Surrogate-model predictions

Formula & Symmetry & Case & Method & Remark & Result \\
\hline
Hf0.5Zr0.5O2 in hafnia's polar orthorhombic form, with Hf and Zr in alternate (001) planes & - & Ga on Hf's site next to Re on Hf's site & ML-predicted HSE06 & shallow levels aren't counted & position of the -3/-4 level above the VBM 5.19 eV \\
monoclinic HfO2 & P21/c & Hf monovacancy paired with As substituting for O at nearest-neighbour distance & ML-HSE06 & shallow levels aren't counted & ε(-3/-5) − E_V 3.93 eV \\
germanium & - & complex of Ti substituting for Ge and interstitial O & surrogate HSE06 & - & binding energy (positive if they attract) (Ti_Ge(0) + O_i(0) → Ti_Ge–O_i(0)) 0.57 eV \\
bulk 2H-MoS2 & - & complex of substitutional Re on the Mo sublattice and interstitial N & surrogate HSE06 & - & energy gain upon Re_Mo(+1) + N_i(+1) → Re_Mo–N_i(+2) -0.27 eV \\
alpha-SnO & P4/nmm & F_O substitution beside Ag on the Sn site & ML-HSE06 & - & binding energy for Ag_Sn(-1) + F_O(+1) → Ag_Sn–F_O(0) 0.48 eV \\
4H-SiC & P63mc & first-neighbour pair formed by the Al_C substitutional defect and one F atom in place of a host C atom & surrogate HSE06 & - & energy lowering upon pairing, Al_C(-1) + F_C(+1) → Al_C–F_C(0) 1.74 eV \\
Si2N2O & Cmc21 & interstitial S with charge +2, orthorhombic & ML-estimated r2SCAN & - & diffusion barrier 0.97 eV \\
monoclinic ZrO2 & - & La_Zr-Fe_i pair & estimated HSE06 & shallow levels aren't counted & +3/+2 level relative to the VBM 0.35 eV \\
ZnSe & F-43m & -2 state of Nb_Zn–V_Zn pair, zinc-blende & surrogate HSE06 & - & activation energy for migration 1.68 eV \\
zinc-blende GaP & - & Al on Ga's site next to Nb on Ga's site & estimated HSE06 & - & pair binding energy (Al_Ga(0) + Nb_Ga(0) → Al_Ga–Nb_Ga(0)) 0.05 eV \\
h-BN & P63/mmc & V_B-Cu_i complex & ML-HSE06 & - & binding energy, neutral complex from neutral partners 6.87 eV \\
bixbyite In2O3 & Ia-3 & nearest-neighbor pair of a Sc atom occupying an In site and Be in place of one In atom & surrogate HSE06 & - & pair binding energy for a Fermi level at mid-gap 0.08 eV \\